Calculated results with some random noise added

compound & symmetry & case & functional & remark & result \\
\hline
Y2O3 & - & N on O moving with a neighbouring V_O with charge +1, bixbyite & approximate HSE06 & - & energy barrier for diffusion (excluding formation) (in all three dimensions) 1.31 eV \\
Ga2O3 & C2/m & Au_i(+1), β-phase & approximate r2SCAN & - & kinetic barrier to long-range diffusion (along [0 1 0]) 0.75 eV \\
GaN & - & +1 state of substitutional As on the N sublattice diffusing with a N vacancy, wurtzite & approximate r2SCAN & - & migration barrier (in all three dimensions) 4.04 eV \\
GeO2 & P42/mnm & mobile interstitial Mo, q = +5, rutile, unpaired electrons: 1 & approximate r2SCAN & r2SCAN's barrier changed by +0.49 eV from the smaller supercell to the larger, so it may not be converged in the cell's size & diffusion barrier (along [0 1 0]) 2.74 eV \\
TaC & - & O_C bound to a nearest-neighbour C vacancy, rock-salt & approximate r2SCAN & - & migration barrier (in all three dimensions) 3.32 eV \\
Al2O3 & - & Ag_int^+1, corundum & approximate r2SCAN & - & migration barrier (within the (0 0 1) plane) 1.58 eV \\
ZnS & F-43m & migration of interstitial H, zinc-blende, charge -1 & approximate r2SCAN & - & migration energy (in all three dimensions) 1.14 eV \\
C & - & Ge(i), q = +2, diamond-cubic & approximate r2SCAN & - & migration barrier (in all three dimensions) 5.41 eV \\
Si2N2O & - & S(N) diffusing via V(N) in the +2 charge state, orthorhombic & approximate r2SCAN & At the highest saddle the closed shell isn't the lowest electronic state & migration barrier (along [0 0 1]) 4.73 eV \\
cuprite Cu2O & - & K(i), q = +1 & approximate r2SCAN & - & hopping barrier for long-range diffusion (in all three dimensions) 0.44 eV \\
zinc-blende GaSb & - & Ca_Ga + V_Ga complex with charge -4 & approximate r2SCAN & The guest and the vacancy have formal charges of one sign, so they may repel, and be kept together only by the definition & hopping barrier for long-range diffusion (in all three dimensions) 1.2 eV \\
AlN & P63mc & C migration by the vacancy mechanism, wurtzite, on N's site, paired with a vacancy of N, charge +2 & approximate r2SCAN & - & activation energy for migration (within the (0 0 1) plane) 3.58 eV \\
monoclinic HfO2 & - & Sc_Hf + V_Hf complex with charge -5 & approximate HSE06 & The guest and the vacancy have formal charges of one sign, so they may repel, and be kept together only by the definition & kinetic barrier to long-range diffusion (along [0 0 1]) 2.4 eV \\
SiC & F-43m & interstitial Zn atoms carrying total charge +2, 3C & approximate r2SCAN & - & energy barrier for diffusion (excluding formation) (in all three dimensions) 2.21 eV \\
LaAlO3 & - & In interstitial [+1], rhombohedral & approximate r2SCAN & r2SCAN's barrier changed by -0.31 eV from the smaller supercell to the larger, so it may not be converged in the cell's size & long-range migration barrier (within the (0 0 1) plane) 0.84 eV \\
wurtzite BeO & - & Fe in interstitial configuration in charge state 0, unpaired electrons: 2 & approximate r2SCAN & - & migration enthalpy (within the (0 0 1) plane) 0.77 eV \\